1. NbO5V [Pnma], Nb–V antisite pair, charge: 0: ML-DFT-r2SCAN total energy change on exchanging the positions of two nearby atoms 1.39 eV
2. Ba3IrO6 [R-3], O migration by the vacancy mechanism, charge: -2, path: the easiest: ML-r2SCAN on a learned potential's paths migration barrier 1.16 eV
3. Zr2TiS6 [C2/m], interstitial Zr: ML-DD-RSH-CAM (remark: further charges may be stable) (1+/0) thermodynamic transition level above the valence band edge 1.41 eV
4. cubic GeTe (100)/cubic PbSe (110) heterostructure: ML-r2SCAN+rVV10 with HSE06 band edges valence band offset of the film with respect to the substrate 0.73 eV
5. I-42d CuAlS2(110) on R-3m B(11-20): ML-r2SCAN+rVV10 with HSE06 band edges valence band offset of the film with respect to the substrate -1.66 eV
6. CO2 [P42/mnm], F on C's site: an ML model of the study of a defect (r2SCAN+rVV10, against HSE06's band edges) (remark: further charges may be stable) energy of formation of the defect with the Fermi energy at the gap centre, in the growth limit that favours it 3.21 eV
7. SiO2/HfO2 (amorphous, oxide dipole layer with Ba/Ta = 50/50): ML-DFT-r2SCAN (remark: a learned potential made the glass; this method failed a lab check; the HfO2 is largely crystalline) threshold voltage shift ΔV_th -0.784 V
8. Ca2HfTiSi2O10 [P-1], Cr on Ti's site: ML-DFT-HSE06 (remark: further charges may be stable) (1+/0) thermodynamic transition level above the valence band edge 1.47 eV
9. Zr2Co12P7 [P-6]: ML-DFT-r2SCAN room-temperature resistivity 139 μΩ·cm
10. amorphous lutetium lanthanum hafnium silicon oxide (La/(Lu+La+Hf+Si) = 0.36, Hf/(Lu+La+Hf+Si) = 0.14, Si/(Lu+La+Hf+Si) = 0.09): ML-DFT-r2SCAN (remark: a learned potential made the glass) static dielectric constant 18.5
11. HgMg2O3 [P-3m1]: ML-HSE06+D3 E_form -1.94 eV/atom
12. P63/mmc Cr2AlC(0001) on Fm-3m NaF(100): ML-r2SCAN+rVV10 (remark: this method failed a lab check) W_sep 0.41 J m-2